Values estimated by a neural network for known or invented materials (not simulated directly)

We ran ML-HSE on Mg<sub>Ga</sub> in AgGaS<sub>4</sub>Si [I-4, tetragonal] (remark: further charges may be stable) and found that its transition level ε(−/0) measured from the VBM is 0.35 eV.

When Mn<sub>Sc</sub> in SbScSe<sub>3</sub> [P2<sub>1</sub>/m, monoclinic] is calculated with ML-r2SCAN+rVV10 with HSE06 band edges (remark: further charges may be stable), the transition level ε(−/0) measured from the VBM is 0.18 eV.

We ran ML-HSE on N<sub>O</sub> in Cs<sub>3</sub>O<sub>8</sub>P<sub>2</sub>Y [P2<sub>1</sub>, monoclinic] (remark: further charges may be stable) and found that its transition level ε(−/0) measured from the VBM is 2.88 eV.

When N<sub>S</sub> in P<sub>6</sub>S<sub>18</sub>Zn<sub>4</sub> [C2/m, monoclinic] is calculated with ML-r2SCAN+rVV10 with HSE06 band edges (remark: further charges may be stable), the transition level ε(−/0) measured from the VBM is 0.77 eV.